Estimates for ideal, clean interfaces

Calculations on hexagonal molybdenum monocarbide (11-20) grown on bcc vanadium(110) with ML-predicted r²SCAN+rVV10 yield a work of separation of 5.8 J/m².
Calculations on tetragonal cadmium tin arsenide (101) grown on rhombohedral copper indium oxide (01-12) with ML-predicted r²SCAN+rVV10 yield a work of separation of 0.67 J/m².
With ML-predicted r²SCAN+rVV10, we obtain for cubic YbHg(100) grown on cubic ruthenium disulfide (100) (remark: this method failed a lab check: work of separation) a work of separation of 2.41 J/m².
Calculations on rhombohedral scandium chloride (0001) grown on hexagonal indium nitride (11-20) with ML-predicted r²SCAN+rVV10 yield a work of separation of 0.27 J/m².
Calculations on P21/c Co2Al9(001) on P-6m2 NbN(10-10) with ML-predicted r²SCAN+rVV10 yield a work of separation of 2.56 J/m².
With ML-predicted r²SCAN+rVV10, we obtain for cubic trimolybdenum silicide (100) grown on C15 YNi2(100) a work of separation of 4.35 J/m².
Calculations on cubic carbon(111) grown on A-type neodymium oxide (0001) with ML-predicted r²SCAN+rVV10 yield a work of separation of 1.81 J/m².
With ML-predicted r²SCAN+rVV10, we obtain for Fm-3m La(111) on R-3m SrSn2As2(0001) a work of separation of 1.34 J/m².
With ML-predicted r²SCAN+rVV10, we obtain for L12 CuAu3(110) grown on fcc aluminum(100) a work of separation of 2.88 J/m².
Calculations on CuAu(101)/ruthenium dioxide (101) (rutile type) with ML-predicted r²SCAN+rVV10 (remark: this method has passed no lab check, and failed one on pairs that react) yield a work of separation of 1.52 J/m².
With ML-predicted r²SCAN+rVV10, we obtain for cubic SrPd2(111) grown on fcc aluminum(111) a work of separation of 2.54 J/m².
Calculations on tetragonal tin(110) grown on fcc copper(100) with ML-predicted r²SCAN+rVV10 yield a work of separation of 2.13 J/m².
With ML-predicted r²SCAN+rVV10, we obtain for hexagonal niobium diboride (10-11) grown on orthorhombic barium germanate (001) (remark: this method failed a lab check: work of separation) a work of separation of 0.9 J/m².
With ML-predicted r²SCAN+rVV10, we obtain for Pnma Pd3B(001) on Cmc21 Ge2ON2(100) (remark: this method failed a lab check: work of separation) a work of separation of 2.34 J/m².
Calculations on B2 HoRh(100) grown on cubic scandium trialuminide (100) with ML-predicted r²SCAN+rVV10 yield a work of separation of 4.09 J/m².
With ML-predicted r²SCAN+rVV10, we obtain for tetragonal Rb2HgO2(001) grown on titanium dioxide (112) [I4_1/amd] a work of separation of 0.29 J/m².
Calculations on cubic TbHg(110) grown on cubic aluminum phosphide (110) with ML-predicted r²SCAN+rVV10 (remark: this method failed a lab check: work of separation) yield a work of separation of 1.95 J/m².
With ML-predicted r²SCAN+rVV10, we obtain for CrB-type tantalum monoboride (010) grown on cubic RuGe(100) (remark: this method failed a lab check: work of separation) a work of separation of 4.57 J/m².
With ML-predicted r²SCAN+rVV10, we obtain for tetragonal CuMnAs(001) grown on fcc aluminum(100) a work of separation of 3.12 J/m².
Calculations on rock-salt potassium iodide (100) grown on monoclinic titanium trisulfide (101) with ML-predicted r²SCAN+rVV10 yield a work of separation of 0.24 J/m².
Calculations on orthorhombic palladium tetrafluoride (100) grown on TiSi2-type RuAl2(001) with ML-predicted r²SCAN+rVV10 yield a work of separation of 5.42 J/m².
Calculations on trigonal CaO2H2(0001) grown on hexagonal lead iodide (0001) [4H polytype] with ML-predicted r²SCAN+rVV10 yield a work of separation of 0.17 J/m².
Calculations on lanthanum(001)/Ca-terminated calcium zirconate (010) (orthorhombic perovskite type) with ML-predicted r²SCAN+rVV10 (remark: this method failed a lab check: a work of adhesion's change between two substrates) yield a work of separation of 1.1 J/m².
Calculations on Pnma GeSe(100) on C2/c CaGa4O7(20-1) with ML-predicted r²SCAN+rVV10 yield a work of separation of 0.97 J/m².
With ML-predicted r²SCAN+rVV10, we obtain for monoclinic gallium oxide (100) grown on cubic lead sulfide (100) a work of separation of 0.52 J/m².
Calculations on cubic tin telluride (111) grown on cubic hafnium oxide (110) with ML-predicted r²SCAN+rVV10 yield a work of separation of 0.6 J/m².
With ML-predicted r²SCAN+rVV10, we obtain for P4/nmm LiOH(001) on I41/a BaWO4(001) a work of separation of 0.34 J/m².
Calculations on hexagonal dihafnium sulfide (0001) grown on orthorhombic lanthanum indate (110) with ML-predicted r²SCAN+rVV10 (remark: this method failed a lab check: work of separation) yield a work of separation of 3.71 J/m².
With ML-predicted r²SCAN+rVV10, we obtain for rhombohedral KPrO2(10-14) grown on tetragonal silver aluminum sulfide (101) a work of separation of 0.73 J/m².
With ML-predicted r²SCAN+rVV10, we obtain for Fm-3m Pt(100) on Pm-3n V3Si(111) a work of separation of 5.6 J/m².
Calculations on P21/c Pt5Se4(001) on Fm-3m MgSe(100) with ML-predicted r²SCAN+rVV10 (remark: this method failed a lab check: work of separation) yield a work of separation of 0.66 J/m².
With ML-predicted r²SCAN+rVV10, we obtain for Fm-3m Fe3Si(110) on P21/c MoO2(010) a work of separation of 2.27 J/m².